Approximate values from a learned model for possibly hypothetical materials:

Cs3 Se4 Ta1 in Pnma, at a temperature of 300 K; ML-r²SCAN+rVV10; median mean free path of heat-carrying phonons: 5 nm
B2 F7 Rb1 in P1, at a temperature of 300 K; ML-r2SCAN; median mean free path of heat-carrying phonons: 1.7 nm
BaGa4O7 in C2/c, at 300 K; ML-r2SCAN; median mean free path of heat-carrying phonons: 43 nm
YBi3S6 in P21/m, at 300 K; ML-r²SCAN+rVV10; median mean free path of heat-carrying phonons: 20 nm